To the reader: each result here is what a machine-learned model estimates the named functional would give, not a calculation or measurement. Some random noise has been added.

For the tungsten-chlorine pair (W_i–Cl_Si) in diamond cubic Si (#227), the ML-HSE06 Eb for neutral pair from neutral constituents (positive = bound) is 2.52 eV.
The table lists the ML-HSE06 neutral-interstitial binding energy for a vacancy whose nearest neighbours include four P in diamond cubic elemental silicon (Fd-3m) with a single Fe interstitial attached as 2.55 eV.
The ML-HSE06 functional places the interstitial trapping energy for the B interstitial trapped by the dopant-decorated vacancy Si2V in diamond-cubic Ge (Fd-3m) (remark: all defects neutral) at 5.8 eV.
For CuAl on SiGe(110) with substitutional Sb on the Si site at the interface (remark: an idealized interface), the ML-r2SCAN segregation energy (best interface site versus semiconductor bulk, negative values favour pile-up) is -1.2 eV.
[ML-r2SCAN] The interfacial segregation energy (energy at the preferred interface site, taking the semiconductor interior as zero) for Sb on the Si sublattice at the interface of Si(100) with an overlayer of Ti3Au (remark: an idealized interface) is -0.5 eV.
Using ML-r2SCAN, we find that the interfacial work of separation for the Nb(110)/Ti-terminated Ti5Si3(0001) (Mn5Si3 type) interface after the addition of an amount of B equivalent to 0.83 ML (remark: not checked against measurements) is 4.2 J/m².
ML-HSE06 | the Ga-Al pair (Ga<sub>Zn</sub>–Al<sub>Zn</sub>) in cubic TeZn | E<sub>b</sub> (> 0 is attractive) for neutral defects | about 0.6 eV
Q: What is the ML-HSE06 E_bind (neutral defects, positive if bound) for substitutional molybdenum on the lanthanum site adjacent to substitutional cadmium on the aluminum site in rhombohedral LaAlO3? A: 1.30 eV.
The ML-r2SCAN+rVV10 work of adhesion (energy per area to part the interface into relaxed surfaces, leaving the impurity where the energy is lower) for a layer of Pb(001) on a substrate of TaSi2(10-11) (C40 type) with 6.3e14 S atoms per square centimetre sandwiched between them (remark: this method has passed no lab check, and failed one on pairs that react) is 0.5 J/m².
Note on an extra S atom between lattice sites at the Ni (fcc)/SiGe(110) interface (remark: an idealized interface): interface segregation energy (lowest-energy interface site minus semiconductor bulk site) with ML-r2SCAN is -3.5 eV.
The table lists the ML-r2SCAN film-substrate work of separation (including relaxation, with the impurity remaining on the surface where it is more stable) for Rh(001) deposited over C at 0.12 monolayer coverage on ScPO4(100) (zircon type) (remark: not checked against measurements) as about 0.2 J/m².
Using ML-HSE06, we find that the association energy (neutral defects, positive means attraction) for a Sn_Y-Ru_i pair in cubic Y2O3 (Ia-3) is 1.19 eV.
In the ML-HSE06 description of a vacancy with four S on neighbouring lattice sites in diamond-cubic Ge with one Zr atom in an interstitial position attached (remark: all defects neutral), the interstitial-to-cluster binding energy is 2.7 eV.
The ML-r2SCAN functional places the interfacial work of separation (both surfaces relaxed, impurity retained by the one that binds it more strongly) for NiAl(110) bonded to MgF2(100) (rutile type) with Al at 0.38 monolayer coverage in between (remark: not checked against measurements) at 0.45 J/m².
System: a nearest-neighbor Li_i–Ca_Ge pair in zinc-blende SiGe (an ordered alloy); functional: ML-HSE06; pair binding energy (positive = bound) for neutral defects: 2.0 eV.
